# Learned estimates of DFT results (not simulated directly)

* AgGaW2O8 in C2/m, (001) surface: ML-r²SCAN E<sub>vac</sub> − E<sub>VBM</sub> 5.97 eV
* orthorhombic CsSmGeS<sub>4</sub>(001) surface in P2<sub>1</sub>2<sub>1</sub>2<sub>1</sub>: ML-r²SCAN+rVV10 (remark: 4f levels left out) E<sub>vac</sub> − E<sub>VBM</sub> 4.15 eV
* Sr4FeNbO8 in Cmmm, (100) surface: ML-r²SCAN+U E<sub>vac</sub> − E<sub>VBM</sub> 3.54 eV
* triclinic Lu<sub>2</sub>Mo<sub>3</sub>Ru<sub>3</sub>Pb<sub>6</sub>O<sub>21</sub>(010) surface in P-1: ML-r²SCAN E<sub>vac</sub> − E<sub>VBM</sub> 3.82 eV
* triclinic Pu<sub>2</sub>Te<sub>4</sub>O<sub>11</sub>Cl<sub>2</sub>(001) surface in P-1: ML-r²SCAN+U+rVV10 E<sub>vac</sub> − E<sub>VBM</sub> 7.13 eV
* CaY2O4 in Pnma, (100) surface: ML-r²SCAN E<sub>vac</sub> − E<sub>VBM</sub> 4.62 eV
* RbVWO6 in Pnma, (301) surface: ML-r²SCAN E<sub>vac</sub> − E<sub>VBM</sub> 7.15 eV
* monoclinic Si<sub>16</sub>C<sub>15</sub>Se(010) surface in Cm: ML-r²SCAN E<sub>vac</sub> − E<sub>VBM</sub> 5.35 eV